Surrogate-model predictions

formula, method, remark, result
Pm-3m ThTe(110) on Cmc21 Si2N2O(110), surrogate r2SCAN+rVV10, this method failed a lab check: work of separation, work of separation per unit area 2.12 J m⁻²
film of orthorhombic Ca₃SiO(100) on cubic ZnS(110), surrogate r2SCAN+rVV10, -, work of separation per unit area 1.34 J m⁻²
film of tetragonal Sr₂TiO₄(001) on cubic KCl(100), surrogate r2SCAN+rVV10, -, work of separation per unit area 0.34 J m⁻²
Cu(001)–Zr-terminated orthorhombic perovskite-structured SrZrO₃(101) interface, surrogate r2SCAN+rVV10, this method failed a lab check: a work of adhesion's change between two substrates, interface separation energy 1.32 J m⁻²